Estimates, from a fitted model

Columns: ML-estimated band gap [eV]; ML-estimated mean atomic volume [Å³/atom]; ML-estimated Debye temperature [K]; ML-estimated bulk modulus [gigapascals]
AgTaGd2K2S7: 2.1 24 220 41.5
Rb4.2Cs1.8MnSe4: 2.5 38 140 18.6
Te0.64Se0.36: 0.78 30 160 19.7
Hf2SN2: 3.1 14.2 410 179
Ga4InSb5: 0.54 30 250 54
Hg4CsAs3: 0.59 28 120 26.5
Na2BaSi2S6: 3.8 24 250 26.7
Cu3CrTe4 (P-43m): 0.28 25 190 33.9